These calculated values have been blurred a little, so none is exact.

Within approximate HSE06, the pairing energy for neutral defects (energy cost of separating the pair) for C on N's site next to Sn on Ga's site in wurtzite GaN (P63mc) comes to about 3.14 eV.
Approximate HSE06 puts the pairing energy for neutral defects (energy cost of separating the pair) for Si on Zr's site next to Ti on Zr's site in monoclinic ZrO2 (P21/c) at about 0.08 eV.
When the (Mg_Ti + N_O) complex in anatase titanium dioxide is treated with approximate HSE06, the pairing energy for neutral defects (energy cost of separating the pair) is about 2.2 eV.
At the approximate HSE06 level, the pairing energy for neutral defects (energy cost of separating the pair) for the (Ca_La + H_i) complex in rhombohedral perovskite lanthanum aluminate is 5.91 eV.
The approximate HSE06 data give the pairing energy for neutral defects (energy cost of separating the pair) for the (Al_Hf + F_O) complex in monoclinic hafnium oxide (P2_1/c) as 5.15 eV.
What does approximate HSE06 give for the pairing energy for neutral defects (energy cost of separating the pair) of the (O_As + Sn_Ga) complex in GaAs (gallium arsenide)? about 1.56 eV.
Our approximate HSE06 estimate of the pairing energy for neutral defects (energy cost of separating the pair) for the (Sc_Si + O_i) complex in 4H-silicon carbide is about 1.98 eV.
For the (Fe_Ga + S_N) complex in GaN (gallium nitride), the pairing energy for neutral defects (energy cost of separating the pair) at the approximate HSE06 level of theory is 1.21 eV.
We report the approximate HSE06 pairing energy for neutral defects (energy cost of separating the pair) for a vacancy of Ge next to interstitial F in zinc-blende SiGe (F-43m, an ordered alloy) (remark: v_Ge–F_i(0) can rearrange into a lower defect; v_Ge–F_i can rearrange into a lower defect; v_Ge(0) can rearrange into a lower defect; F_i can rearrange into a lower defect) as 3.0 eV.
Here the pairing energy for neutral defects (energy cost of separating the pair) for the (C_O + Zn_In) complex in c-indium oxide is given by approximate HSE06 as 3.52 eV.
Q: What is the approximate HSE06 pairing energy for neutral defects (energy cost of separating the pair) for the (Ga_Al + V_N) complex in AlN (aluminum nitride)? A: about 0.8 eV.
